crystal; space group; functional; static relative permittivity
AgPm5S8; R3m; ML-r²SCAN and r²SCAN+rVV10; 14.2
Sn4Te3Se; R3m; ML-HSEsol; 104
Sr3CaHf4O12; Pm; ML-PBE0; 29.6
BaGd2O4; Pnma; ML-r²SCAN+U, with HSE06's ε∞; 20.2
RbMn2P7HO22; P21/m; ML-r²SCAN+U and HSE06; 6.02
BaSrV4N8; P-31m; ML-DFT-r2SCAN; 18.3
Sr2(C2O4)Cl2·2H2O; C2/m; ML-DFT-r2SCAN; 6.6
Ag2CdSiTeS3; Cm; ML-DFT-r2SCAN; 10.2
double perovskite Sr2ScSbO6; P21/c; ML-DFT-r2SCAN; 18.9
FrAu2BeS4; Cm; ML-r²SCAN+rVV10; 9.3
TaVO5; P21/c; ML-r²SCAN+U; 34.2
MgNiMnO4; Pmma; ML-r²SCAN+U and HSE06; 10.0
Ti2VO4; Fdd2; ML-r²SCAN+U and HSE06; 16.3
Ag2ZrO3; P63/mcm; ML-DFT-r2SCAN; 14.8
Zn2Ge3O8; P31c; ML-r²SCANh; 10.2
Mn6TiO8; Fm-3m; ML-DFT-r2SCAN; 19.8
CsBrO3; R3m; ML-DFT-r2SCAN; 5.59
NaCrP2O7; C2; ML-r²SCAN+U and HSE06; 8.2
Te2O; P21; ML-r²SCAN and r²SCAN+rVV10; 32.1
LuMg7Ga3Sb3S9; R3; ML-r²SCANh; 9.2
Cs3MnH5; I4/mcm; ML-r²SCAN and HSE06; 8.9
H12C9S9O4; P4/n; ML-DFT-r2SCAN; 4.56
LiC3O2N4H3; P-1; ML-r²SCAN and r²SCAN+rVV10; 4.21
Mn2H33WC30O9; P21/m; ML-r²SCAN and r²SCAN+rVV10; 4.36
CrSbO4; P-1; ML-HSEsol; 11.7
Na4IrSbO6; C2; ML-r²SCAN+U and HSE06; 8.6
LiInSe2; I-42d; ML-r²SCAN and r²SCAN+rVV10; 8.1
ZnNi3FeRuO8; P-1; ML-r²SCAN+U and HSE06; 15.1
Na3CaTi2(PO4)3; R-3c; ML-r²SCAN+U, with HSE06's ε∞; 11.7
Na2MgZn2SnGeS8; P1; ML-DFT-r2SCAN; 7.9
NiCl2; P-3m1; ML-r²SCAN+U+rVV10 and PBEsol+U; 5.70
Ca(BF4)2; R-3; ML-r²SCAN and r²SCAN+rVV10; 4.01